Formula, Space group, Functional, Electron density of states mass [m_e]
ZrP2O7, "C222, #21", ML-r2SCAN meta-GGA, 2.53
K2GeO2Se, "C2/m, #12", ML-r2SCAN meta-GGA, 0.41
Rb2Ba3Ga8Te12Se6, "Pmmn, #59", ML-r²SCAN+rVV10, 1.07
ScCuAs2PtS5, "P21, #4", ML-r2SCAN meta-GGA, 1.28
Ag2InGaSe4, I-42m, ML-r2SCAN meta-GGA, 0.071
C13H8Cl2INO, "P-1, #2", ML-r²SCAN+rVV10, 6.4
C21H21ClO3Sn, R3, ML-r²SCAN+rVV10, 7.7
Na2NiF4, I4/mmm, ML-r2SCAN meta-GGA, 5.5